Rough figures, taken from calculations and perturbed at random

approximate hybrid DFT (HSE06) run on monoclinic hafnium dioxide, pair made of La incorporated on the Hf sublattice and Si incorporated on the Hf sublattice finished: transition level below conduction band (0/-1) = 4.3 eV